Approximate values from a learned model for real and hypothetical materials (not first-principles results):

AlSb/CdSe on GaSb(001) / ML-HSE06 with spin–orbit coupling (remark: this method failed a lab check) / ΔEv (first layer relative to the second layer) 1.16 eV
glassy Ge32As15Se7S46 / ML-r2SCAN+rVV10 (remark: a learned potential made the glass) / ρ 3.49 g/cm³
Cd2I10Na3Rb3 in P-1, triclinic / ML-r2SCAN+U+rVV10 / average electron effective mass 0.42 mₑ
ScIr contact to CdSe(0001) / ML-r2SCAN / areal energy density of the interface -0.02 J/m²
V4W5 in I4/mmm / ML-r2SCAN / modulus of rigidity 87 GPa
Br3I2LiO4W2 in P-1, triclinic / ML-r2SCAN+rVV10 / effective mass of a hole (m*h) 0.81 mₑ
MgO10Pb3Sc4 in Cm, monoclinic / ML-r2SCAN / compression modulus 105 GPa
(11-20)-oriented Cu4P10Pb surface in R3m, rhombohedral, from the bulk band edges / ML-r2SCAN / ionisation energy 5.25 eV